Surrogate-model predictions

surrogate DFT-HSE06 predicts that a copper–carbon defect pair (Cu_Zr–C_i) in monoclinic ZrO2 has a complex binding energy (energy cost of separating the pair) for (Cu_Zr–C_i)^••• formed from Cu_Zr′ + C_i^•••• of 2.39 eV. ML-DFT-HSE06 gives a gallium–vacancy defect pair (Ga_C–V_C) in cubic diamond (C) (remark: shallow levels aren't counted) a (-/2-) level relative to the valence band maximum of 3.34 eV. surrogate DFT-HSE06 gives gold on a lattice site neighboring vanadium on a lattice site in diamond cubic Si a complex binding energy (energy cost of separating the pair) for neutral defects of 1.39 eV. surrogate DFT-r2SCAN gives Mn_i diffusion in rhombohedral YOF (+3 charge state) a migration barrier of 1.95 eV. ML-predicted DFT-HSE06 predicts that a copper–lithium defect pair (Cu_i–Li_i) in low quartz (SiO2) (remark: shallow levels aren't counted) has a (2+/0) level relative to the valence band maximum of 4.38 eV. surrogate DFT-HSE06 predicts that C on La's site next to Y on La's site in hexagonal La2O3 in P-3m1 has a complex binding energy (energy cost of separating the pair) for (C_La–Y_La)^••• formed from C_La^••• + Y_La^× of 0.48 eV. estimated DFT-HSE06 predicts that a calcium–iron defect pair (Ca_In–Fe_In) in bixbyite In2O3 in Ia-3 has a complex binding energy (energy cost of separating the pair) for n-type limit, E_F = E_c of -0.04 eV. ML-predicted DFT-HSE06 gives a hafnium–copper defect pair (Hf_Be–Cu_i) in wurtzite BeO in P63mc a complex binding energy (energy cost of separating the pair) for neutral defects of 2.54 eV. ML-DFT-r2SCAN predicts that Mn_i diffusion in zinc-blende CdTe (+1 charge state) has a migration barrier of 0.49 eV. estimated DFT-HSE06 gives Fe_i diffusion in zircon-type HfSiO4 (+2 charge state) a migration barrier of 0.68 eV. surrogate DFT-HSE06 gives an indium–phosphorus defect pair (In_Si–P_Si) in 4H-SiC in P63mc a complex binding energy (energy cost of separating the pair) for (In_Si–P_Si)^• formed from In_Si^× + P_Si^• of 0.16 eV. estimated DFT-HSE06 predicts that a vacancy–cobalt defect pair (V_O–Co_i) in ferroelectric orthorhombic HfO2 has a complex binding energy (energy cost of separating the pair) for neutral defects of 0.99 eV. surrogate DFT-HSE06 gives a carbon–carbon defect pair (C_O–C_Ti) in rutile TiO2 (remark: shallow levels aren't counted) a (2+/2-) level's depth below the conduction band minimum of 0.48 eV. ML-predicted DFT-HSE06 predicts that Zn on Al's site next to interstitial Mn in wurtzite AlN in P63mc has a complex binding energy (energy cost of separating the pair) for n-type limit, E_F = E_c of 0.34 eV. surrogate DFT-r2SCAN gives Sc_i diffusion in β-Ga2O3 (+3 charge state) a migration barrier of 0.82 eV. estimated DFT-HSE06 gives gallium-site indium neighboring the vanadium interstitial in hexagonal GaN (remark: shallow levels aren't counted) a (3+/2+) level's depth below the conduction band minimum of 1.97 eV. surrogate DFT-HSE06 predicts that an yttrium–zinc defect pair (Y_In–Zn_In) in zinc-blende InP has a complex binding energy (energy cost of separating the pair) for (Y_In–Zn_In)′ formed from Y_In^× + Zn_In′ of 0.02 eV. ML-predicted DFT-HSE06 predicts that a beryllium–zinc defect pair (Be_Zr–Zn_Zr) in ordered Hf0.5Zr0.5O2 in Pc (alloy with ordered site occupancy) (remark: shallow levels aren't counted) has a (0/-) level's depth below the conduction band minimum of 4.26 eV. surrogate DFT-HSE06 predicts that Zn on B's site next to interstitial H in h-BN in P63/mmc has a complex binding energy (energy cost of separating the pair) for neutral defects of 4.67 eV. ML-DFT-HSE06 gives a barium–sulfur defect pair (Ba_Sn–S_O) in rutile SnO2 in P42/mnm a complex binding energy (energy cost of separating the pair) for (Ba_Sn–S_O)^•••• formed from Ba_Sn^× + S_O^•••• of 4.75 eV. estimated DFT-HSE06 gives an oxygen–zirconium defect pair (O_N–Zr_Si) in β-Si3N4 in P63/m a complex binding energy (energy cost of separating the pair) for neutral defects of 1.13 eV. estimated DFT-HSE06 gives La migration by the interstitial mechanism in LiTaO3 in R3c (rhombohedral, charge +3) a migration barrier of 2.55 eV. ML-DFT-HSE06 predicts that an iodine–scandium defect pair (I_O–Sc_Ti) in tetragonal TiSrO3 in I4/mcm (remark: shallow levels aren't counted) has a (3+/2+) level's depth below the conduction band minimum of 2.82 eV. surrogate DFT-r2SCAN gives Ga_i diffusion in garnet Al5Y3O12 (+1 charge state) a migration barrier of 0.71 eV.